Machine-learning estimates, not calculations

When Fm-3m Al(111) on Pm-3m ZrIr3(111) is calculated with ML-r2SCAN+rVV10, the work of separation W_sep is 4.91 J m-2.

We ran ML-r2SCAN+rVV10 on hexagonal SrAg5(0001) on orthorhombic AuSn4(001) and found that its work of separation W_sep is 1.42 J m-2.

We ran ML-r2SCAN+rVV10 on β-Mn-type Mo3Al2C(100) on cubic Ir(111) and found that its work of separation W_sep is 4.77 J m-2.

We ran ML-r2SCAN+rVV10 on TiSi2(001) [Cmcm] on tetragonal Ta4N5(001) and found that its work of separation W_sep is 2.05 J m-2.

When Fm-3m Cu(111) on P4/nmm Ba2OTe(001) is calculated with ML-r2SCAN+rVV10 (remark: this method failed a lab check: work of separation), the work of separation W_sep is 0.77 J m-2.

When monoclinic Nb2Se3(10-1) on tetragonal Mo3B2(201) is calculated with ML-r2SCAN+rVV10, the work of separation W_sep is 1.51 J m-2.

When P213 PdGa(110) on I4/mcm Mo5Si3(110) is calculated with ML-r2SCAN+rVV10, the work of separation W_sep is 3.61 J m-2.

We ran ML-r2SCAN+rVV10 on TiO2(100) [P42/mnm] on cubic CoO(100) and found that its work of separation W_sep is 1.19 J m-2.